Wherever a method is named below, the value is a machine-learned estimate of what it would give, not a calculation or measurement. Some random noise has been added.

Note that the estimated HSE06 pair stabilization energy (energy saved by combining two neutral defects into a neutral complex) for one Re atom in place of a host Si atom paired with interstitial S at nearest-neighbour distance in SiGe, ordered as zinc blende (the real alloy is random) is 1.4 eV.
Estimated relaxed separation energy per unit area for N-ended tungsten carbide-type TaN(0001) covered first with Cl at 1/2 monolayer coverage and then with Cu(001) (remark: this method has passed no lab check, and failed one on pairs that react) (estimated r2SCAN+rVV10): 0.3 J/m2.
With exchange and correlation described by estimated r2SCAN, the bulk-to-interface segregation energy for the amorphous Al0.6Si0.4O1.7/Si(001) interface with an interstitial Zr atom (remark: an idealized interface; a learned potential made the glass) is -0.4 eV.
Based on estimated r2SCAN, the interfacial dopant segregation energy for the Sc_i defect at the interface of SiGe(001) with an overlayer of V3Si (remark: an idealized interface) is estimated at about -2.0 eV.
Next is WB(112) (α-MoB structure) covered first with 4.3 atoms of S per square nanometre and then with NiAl(110) (remark: this method has passed no lab check, and failed one on pairs that react), where estimated r2SCAN+rVV10 puts the relaxed work of separation at about 0.9 J/m².
